Estimated by a model fitted to DFT

ML-predicted r²SCAN+rVV10 predicts that ScB2(10-11)/Bi2Te2Se(0001) (remark: this method failed a lab check: work of separation) has a work of separation per unit area of 0.86 J/m².
ML-predicted r²SCAN+rVV10 predicts that P-6m2 WC(11-20) on Cmc21 Si2N2O(100) (remark: this method failed a lab check: work of separation) has a work of separation per unit area of 3.24 J/m².
ML-predicted r²SCAN+rVV10 gives Pd3Sn(110)/Nb3Se4(10-10) a work of separation per unit area of 1.77 J/m².
ML-predicted r²SCAN+rVV10 gives P63/mmc Cr2AlC(10-10) on P6/mmm LaGa2(0001) a work of separation per unit area of 1.94 J/m².
ML-predicted r²SCAN+rVV10 gives Pm-3m LuPd(110) on Pn-3m SiC2N4(110) (remark: this method failed a lab check: work of separation) a work of separation per unit area of 0.88 J/m².
ML-predicted r²SCAN+rVV10 gives the C-ended WC(0001)/CuZn(110) interface (remark: this method has passed no lab check, and failed one on pairs that react) an interface separation energy of 4.02 J/m².
ML-predicted r²SCAN+rVV10 gives LiRhO2(10-14)/ZnPtF6(01-12) a work of separation per unit area of 1 J/m².
ML-predicted r²SCAN+rVV10 predicts that P-3m1 Ba5Nb4O15(0001) on P-3m1 SnSe2(0001) has a work of separation per unit area of 0.35 J/m².
ML-predicted r²SCAN+rVV10 predicts that LaZn5(0001)/Ge(111) (remark: this method failed a lab check: work of separation) has a work of separation per unit area of 2.01 J/m².
ML-predicted r²SCAN+rVV10 gives Ag3Sn(001)/TlF3(010) (remark: this method failed a lab check: work of separation) a work of separation per unit area of 2.29 J/m².
ML-predicted r²SCAN+rVV10 predicts that Sr2Nb5O9(001)/Sr3SnO(100) has a work of separation per unit area of 1.29 J/m².
ML-predicted r²SCAN+rVV10 gives Na(100)/LiGa(110) a work of separation per unit area of 0.8 J/m².
ML-predicted r²SCAN+rVV10 gives P21/c Co2Al9(101) on P63/mmc Ti2InN(0001) a work of separation per unit area of 4.21 J/m².
ML-predicted r²SCAN+rVV10 gives ZnTe(110)/Ba3W2O9(01-12) a work of separation per unit area of 0.5 J/m².
ML-predicted r²SCAN+rVV10 gives WP2(021)/TaAs2(20-1) a work of separation per unit area of 1.37 J/m².
ML-predicted r²SCAN+rVV10 predicts that P63/mmc Ti3AlC2(0001) on F-43m SiC(111)B (remark: this method failed a lab check: work of separation) has a work of separation per unit area of 6.25 J/m².
ML-predicted r²SCAN+rVV10 predicts that Ir2P(100)/monoclinic Al2O3(100) (remark: this method failed a lab check: work of separation) has a work of separation per unit area of 1.63 J/m².
ML-predicted r²SCAN+rVV10 predicts that TiSi2(021) [Cmcm]/SrTe(100) (remark: this method failed a lab check: work of separation) has a work of separation per unit area of 0.52 J/m².
ML-predicted r²SCAN+rVV10 gives ScSi(111)/VB(010) a work of separation per unit area of 3.64 J/m².
ML-predicted r²SCAN+rVV10 gives the TiO2-ended BaTiO3(001)/Hf(0001) interface (remark: this method failed a lab check: a work of adhesion's change between two substrates) an interface separation energy of 3.3 J/m².
ML-predicted r²SCAN+rVV10 predicts that PtSn(10-10)/Fe(110) has a work of separation per unit area of 2.89 J/m².
ML-predicted r²SCAN+rVV10 predicts that Ba3P4(010)/GeSe(100) has a work of separation per unit area of 0.57 J/m².
ML-predicted r²SCAN+rVV10 predicts that the IrO2(100)/V(110) interface (remark: this method has passed no lab check, and failed one on pairs that react) has an interface separation energy of 5.95 J/m².
ML-predicted r²SCAN+rVV10 gives bcc W(110)/MgGeN2(010) (remark: this method failed a lab check: work of separation) a work of separation per unit area of 2.85 J/m².